{"formula": "junction between β-(AlxGa1−x)2O3 (x = 0.375) and β-(AlxGa1−x)2O3 (x = 0.75) on β-Al0.5Ga1.5O3(001)", "xc": "an ML model of a dielectric-dependent hybrid with spin–orbit coupling", "remark": "this method failed a lab check", "valence band lineup (β-Al0.75Ga1.25O3 measured from β-Al1.5Ga0.5O3) [eV]": 0.2}
{"formula": "junction between NaNbO3 and BaGeO3 on BaTiO3(001)", "xc": "an ML model of a dielectric-dependent hybrid with spin–orbit coupling", "remark": "this method failed a lab check", "valence band lineup (NaNbO3 measured from BaGeO3) [eV]": -0.1}
{"formula": "junction between PbHfxTi1−xO3 (x = 0.75) and AgTaO3 on Ba0.5Pb0.5HfO3(001)", "xc": "an ML model of a dielectric-dependent hybrid with spin–orbit coupling", "remark": "this method failed a lab check", "valence band lineup (PbHf0.75Ti0.25O3 measured from AgTaO3) [eV]": 0.2}
{"formula": "SrZr0.5Ti0.5O3/LaSc0.75Lu0.25O3 on SrTi0.25Ge0.75O3(001)", "xc": "an ML model of a dielectric-dependent hybrid with spin–orbit coupling", "remark": "this method failed a lab check", "valence band lineup (SrZr0.5Ti0.5O3 measured from LaSc0.75Lu0.25O3) [eV]": -0.6}
{"formula": "Sr0.5Pb0.5HfO3/LaScO3 on SrTiO3(001)", "xc": "an ML model of a dielectric-dependent hybrid with spin–orbit coupling", "remark": "this method failed a lab check", "valence band lineup (Sr0.5Pb0.5HfO3 measured from LaScO3) [eV]": 0.8}
{"formula": "junction between CaxPb1−xHfO3 (x = 0.5) and YScO3 on Sr0.5Pb0.5SnO3(001)", "xc": "an ML model of a dielectric-dependent hybrid with spin–orbit coupling", "remark": "this method failed a lab check", "valence band lineup (Ca0.5Pb0.5HfO3 measured from YScO3) [eV]": 0.9}
{"formula": "junction between K0.5Na0.5Ta0.25Nb0.75O3 and SrHfxSn1−xO3 (x = 0.25) on LaScO3(001)", "xc": "an ML model of a dielectric-dependent hybrid with spin–orbit coupling", "remark": "this method failed a lab check", "valence band lineup (K0.5Na0.5Ta0.25Nb0.75O3 measured from SrHf0.25Sn0.75O3) [eV]": 0.7}
{"formula": "junction between Ca0.5Pb0.5Zr0.5Hf0.5O3 and SrHfO3 on KNbO3(001)", "xc": "an ML model of a dielectric-dependent hybrid with spin–orbit coupling", "remark": "this method failed a lab check", "valence band lineup (Ca0.5Pb0.5Zr0.5Hf0.5O3 measured from SrHfO3) [eV]": 1.5}
{"formula": "junction between CaSnO3 and LaAlO3 on SrTiO3(001)", "xc": "an ML model of a dielectric-dependent hybrid with spin–orbit coupling", "remark": "this method failed a lab check", "valence band lineup (CaSnO3 measured from LaAlO3) [eV]": -0.8}
{"formula": "junction between β-(AlxGa1−x)2O3 (x = 0.25) and β-Al1.25In0.5Ga0.25O3 on β-Ga2O3(−201)", "xc": "an ML model of a dielectric-dependent hybrid with spin–orbit coupling", "remark": "this method failed a lab check", "valence band lineup (β-Al0.5Ga1.5O3 measured from β-Al1.25In0.5Ga0.25O3) [eV]": -0.1}
{"formula": "junction between PbHfO3 and LaGaxSc1−xO3 (x = 0.5) on PbTiO3(001)", "xc": "an ML model of a dielectric-dependent hybrid with spin–orbit coupling", "remark": "this method failed a lab check", "valence band lineup (PbHfO3 measured from LaGa0.5Sc0.5O3) [eV]": 0.9}
{"formula": "junction between β-(AlxGa1−x)2O3 (x = 0.625) and β-Ga2O3 on β-Al0.75Ga1.25O3(−201)", "xc": "an ML model of a dielectric-dependent hybrid with spin–orbit coupling", "remark": "this method failed a lab check", "valence band lineup (β-Al1.25Ga0.75O3 measured from β-Ga2O3) [eV]": -0.3}
{"formula": "junction between PbHfxTi1−xO3 (x = 0.25) and NaTaxNb1−xO3 (x = 0.5) on Ba0.5Pb0.5SnO3(001)", "xc": "an ML model of a dielectric-dependent hybrid with spin–orbit coupling", "remark": "this method failed a lab check", "valence band lineup (PbHf0.25Ti0.75O3 measured from NaTa0.5Nb0.5O3) [eV]": 0.7}
{"formula": "junction between β-AlxIn1−xGaO3 (x = 0.5) and β-Al1.5In0.25Ga0.25O3 on β-Al0.25Ga1.75O3(001)", "xc": "an ML model of a dielectric-dependent hybrid with spin–orbit coupling", "remark": "this method failed a lab check", "valence band lineup (β-Al0.5In0.5GaO3 measured from β-Al1.5In0.25Ga0.25O3) [eV]": 0.5}
{"formula": "junction between LaAlxY1−xO3 (x = 0.25) and KTaO3 on KTaO3(001)", "xc": "an ML model of a dielectric-dependent hybrid with spin–orbit coupling", "remark": "this method failed a lab check", "valence band lineup (LaAl0.25Y0.75O3 measured from KTaO3) [eV]": 0.1}
{"formula": "junction between PbSnO3 and BiGaxSc1−xO3 (x = 0.25) on SrSnO3(001)", "xc": "an ML model of a dielectric-dependent hybrid with spin–orbit coupling", "remark": "this method failed a lab check", "valence band lineup (PbSnO3 measured from BiGa0.25Sc0.75O3) [eV]": -0.2}
{"formula": "β-Al0.25In0.25Ga1.5O3/β-Al0.5Ga1.5O3 on β-Al0.25In0.25Ga1.5O3(−201)", "xc": "an ML model of a dielectric-dependent hybrid with spin–orbit coupling", "remark": "this method failed a lab check", "valence band lineup (β-Al0.25In0.25Ga1.5O3 measured from β-Al0.5Ga1.5O3) [eV]": 0.1}
{"formula": "junction between PbSnO3 and BiInO3 on NaTa0.5Nb0.5O3(001)", "xc": "an ML model of a dielectric-dependent hybrid with spin–orbit coupling", "remark": "this method failed a lab check", "valence band lineup (PbSnO3 measured from BiInO3) [eV]": -0.3}
{"formula": "junction between β-Al1.25In0.25Ga0.5O3 and β-Al1.5In0.25Ga0.25O3 on β-Al0.5Ga1.5O3(−201)", "xc": "an ML model of a dielectric-dependent hybrid with spin–orbit coupling", "remark": "this method failed a lab check", "valence band lineup (β-Al1.25In0.25Ga0.5O3 measured from β-Al1.5In0.25Ga0.25O3) [eV]": 0.1}
{"formula": "junction between PbHfxSn1−xO3 (x = 0.25) and PbZrxHf1−xO3 (x = 0.75) on Ba0.5Pb0.5ZrO3(001)", "xc": "an ML model of a dielectric-dependent hybrid with spin–orbit coupling", "remark": "this method failed a lab check", "valence band lineup (PbHf0.25Sn0.75O3 measured from PbZr0.75Hf0.25O3) [eV]": -0.2}
{"formula": "junction between β-Al0.5In0.25Ga1.25O3 and β-AlGaO3 on β-AlGaO3(001)", "xc": "an ML model of a dielectric-dependent hybrid with spin–orbit coupling", "remark": "this method failed a lab check", "valence band lineup (β-Al0.5In0.25Ga1.25O3 measured from β-AlGaO3) [eV]": 0.2}
{"formula": "junction between β-(InxGa1−x)2O3 (x = 0.125) and β-Al0.25In0.25Ga1.5O3 on β-Al1.5In0.5O3(010)", "xc": "an ML model of a dielectric-dependent hybrid with spin–orbit coupling", "remark": "this method failed a lab check", "valence band lineup (β-In0.25Ga1.75O3 measured from β-Al0.25In0.25Ga1.5O3) [eV]": 0.0}
{"formula": "junction between Ba0.5Pb0.5Hf0.25Ti0.75O3 and SrxPb1−xSnO3 (x = 0.5) on SrTiO3(001)", "xc": "an ML model of a dielectric-dependent hybrid with spin–orbit coupling", "remark": "this method failed a lab check", "valence band lineup (Ba0.5Pb0.5Hf0.25Ti0.75O3 measured from Sr0.5Pb0.5SnO3) [eV]": 0.2}
{"formula": "junction between β-Al0.5In0.25Ga1.25O3 and β-Al1.5In0.25Ga0.25O3 on β-Ga2O3(010)", "xc": "an ML model of a dielectric-dependent hybrid with spin–orbit coupling", "remark": "this method failed a lab check", "valence band lineup (β-Al0.5In0.25Ga1.25O3 measured from β-Al1.5In0.25Ga0.25O3) [eV]": 0.3}
{"formula": "junction between LaScO3 and KTaxSb1−xO3 (x = 0.75) on PrScO3(001)", "xc": "an ML model of a dielectric-dependent hybrid with spin–orbit coupling", "remark": "this method failed a lab check", "valence band lineup (LaScO3 measured from KTa0.75Sb0.25O3) [eV]": 0.2}
{"formula": "junction between LaAlxSc1−xO3 (x = 0.5) and NaSbO3 on NdScO3(001)", "xc": "an ML model of a dielectric-dependent hybrid with spin–orbit coupling", "remark": "this method failed a lab check", "valence band lineup (LaAl0.5Sc0.5O3 measured from NaSbO3) [eV]": 0.4}
{"formula": "junction between BaxCa1−xSnO3 (x = 0.5) and CaZrxTi1−xO3 (x = 0.75) on NdScO3(001)", "xc": "an ML model of a dielectric-dependent hybrid with spin–orbit coupling", "remark": "this method failed a lab check", "valence band lineup (Ba0.5Ca0.5SnO3 measured from CaZr0.75Ti0.25O3) [eV]": -0.4}
{"formula": "junction between K0.5Ag0.5Ta0.75Nb0.25O3 and LaScO3 on PrScO3(001)", "xc": "an ML model of a dielectric-dependent hybrid with spin–orbit coupling", "remark": "this method failed a lab check", "valence band lineup (K0.5Ag0.5Ta0.75Nb0.25O3 measured from LaScO3) [eV]": 0.3}
{"formula": "junction between SrSnO3 and SrHfxTi1−xO3 (x = 0.25) on PbSnO3(001)", "xc": "an ML model of a dielectric-dependent hybrid with spin–orbit coupling", "remark": "this method failed a lab check", "valence band lineup (SrSnO3 measured from SrHf0.25Ti0.75O3) [eV]": -0.8}
{"formula": "junction between BaxPb1−xHfO3 (x = 0.5) and LaInO3 on BaZr0.5Sn0.5O3(001)", "xc": "an ML model of a dielectric-dependent hybrid with spin–orbit coupling", "remark": "this method failed a lab check", "valence band lineup (Ba0.5Pb0.5HfO3 measured from LaInO3) [eV]": 0.3}
{"formula": "junction between β-(AlxIn1−x)2O3 (x = 0.75) and β-AlxIn1−xGaO3 (x = 0.75) on β-Al0.25Ga1.75O3(010)", "xc": "an ML model of a dielectric-dependent hybrid with spin–orbit coupling", "remark": "this method failed a lab check", "valence band lineup (β-Al1.5In0.5O3 measured from β-Al0.75In0.25GaO3) [eV]": -0.3}
{"formula": "junction between β-Al1.25In0.25Ga0.5O3 and β-(AlxGa1−x)2O3 (x = 0.75) on β-Al0.25Ga1.75O3(001)", "xc": "an ML model of a dielectric-dependent hybrid with spin–orbit coupling", "remark": "this method failed a lab check", "valence band lineup (β-Al1.25In0.25Ga0.5O3 measured from β-Al1.5Ga0.5O3) [eV]": 0.1}